Surrogate-model predictions

* diamond cubic Si [Fd-3m], Pd on a lattice site complexed with interstitial Cr (Pd_Si–Cr_i): surrogate HSE06 hybrid DFT association energy for neutral defects (> 0 is attractive) 1.64 eV
* beta-Si3N4, Ga on the Si site complexed with Ta on the Si site (Ga_Si–Ta_Si): ML-HSE06 hybrid DFT (remark: shallow levels aren't counted) (0/+1) donor level above the valence band 0.03 eV
* wurtzite GaN, Fe on the Ga site complexed with La on the Ga site (Fe_Ga–La_Ga): ML-estimated HSE06 hybrid DFT association energy for Fe_Ga^-1 + La_Ga^0 ⇌ (Fe_Ga-La_Ga)^-1 (> 0 is attractive) 0.18 eV
* rutile GeO2 [P4_2/mnm], migration of the Fe interstitial, doubly positive: estimated HSE06 hybrid DFT migration barrier 0.77 eV
* monoclinic ZrHfO4 [Pc], C on the O site complexed with Sr on the Hf site (C_O–Sr_Hf), an ordered alloy: ML-HSE06 hybrid DFT association energy for C_O^+4 + Sr_Hf^-2 ⇌ (C_O-Sr_Hf)^+2 (> 0 is attractive) 1.91 eV
* monoclinic HfO2 [P21/c], Fe on Hf's site next to interstitial Ni: surrogate HSE06 hybrid DFT (remark: shallow levels aren't counted) (+2/+3) triple donor level above the valence band 0.33 eV
* zinc-blende ZnTe [F-43m], Zn-vacancy-assisted migration of Zn-site Sc, singly negative: ML-estimated HSE06 hybrid DFT migration barrier 1.39 eV
* bixbyite In2O3 [Ia-3], Y on In's site next to Zr on In's site: ML-predicted HSE06 hybrid DFT association energy for EF at the CBM (> 0 is attractive) 0.07 eV
* wurtzite AlN [P63mc], Sc on Al's site next to Sn on Al's site: ML-predicted HSE06 hybrid DFT association energy for Sc_Al^0 + Sn_Al^+1 ⇌ (Sc_Al-Sn_Al)^+1 (> 0 is attractive) -0.02 eV
* hexagonal La2O3 [P-3m1], Ge on the La site complexed with Ta on the La site (Ge_La–Ta_La): ML-predicted HSE06 hybrid DFT (remark: shallow levels aren't counted) (−2/−1) double acceptor level above the valence band 4.52 eV
* zinc-blende BN, Mo on the B site complexed with O on the N site (Mo_B–O_N): ML-estimated HSE06 hybrid DFT association energy for EF at the CBM (> 0 is attractive) 3.14 eV
* beta-Ga2O3, Cl on the O site complexed with Li on the Ga site (Cl_O–Li_Ga): ML-predicted HSE06 hybrid DFT association energy for Fermi level at the host's own trapped hole's level (> 0 is attractive) 0.79 eV
* wurtzite BeO [P6_3mc], Be-vacancy-assisted migration of Be-site Hf, doubly negative: surrogate HSE06 hybrid DFT migration barrier 2.5 eV
* 4H-SiC, O on the C site complexed with interstitial K (O_C–K_i): estimated HSE06 hybrid DFT association energy for EF at the CBM (> 0 is attractive) 1.04 eV
* C-type Y2O3, F on the O site complexed with Li on the Y site (F_O–Li_Y): ML-estimated HSE06 hybrid DFT (remark: shallow levels aren't counted) (0/+1) donor level above the valence band 0.99 eV
* 2H-MoS2 [P6_3/mmc], O on the S site complexed with Sn on the Mo site (O_S–Sn_Mo): surrogate HSE06 hybrid DFT association energy for neutral defects (> 0 is attractive) 0.25 eV
* α-quartz SiO2, vacant O site complexed with interstitial Na (Va_O–Na_i): ML-predicted HSE06 hybrid DFT (remark: shallow levels aren't counted) (−1/0) acceptor level below the conduction band 1.23 eV
* zinc-blende InP [F-43m], migration of the Pt interstitial, doubly positive: surrogate r2SCAN meta-GGA migration barrier 0.99 eV
* zircon-type HfSiO4 [I4_1/amd], migration of the Zn interstitial, singly positive: estimated r2SCAN meta-GGA migration barrier 0.17 eV
* sphalerite ZnSe, Lu on the Zn site complexed with N on the Se site (Lu_Zn–N_Se): surrogate HSE06 hybrid DFT association energy for EF at the VBM (> 0 is attractive) 0.77 eV
* CuAu-I ordered InGaAs2 [P-4m2], S on As's site next to interstitial F, an ordered alloy: ML-predicted HSE06 hybrid DFT association energy for EF at the CBM (> 0 is attractive) 0.51 eV
* tetragonal rutile SnO2, La on the Sn site complexed with Ta on the Sn site (La_Sn–Ta_Sn): estimated HSE06 hybrid DFT association energy for neutral defects (> 0 is attractive) 2.86 eV
* bcc Nb [Im-3m], Nb-vacancy-assisted migration of Nb-site Se: ML-predicted r2SCAN meta-GGA migration barrier 1.21 eV
* garnet Al5Y3O12 [Ia-3d], migration of the Fe interstitial, singly positive: ML-estimated HSE06 hybrid DFT migration barrier 0.49 eV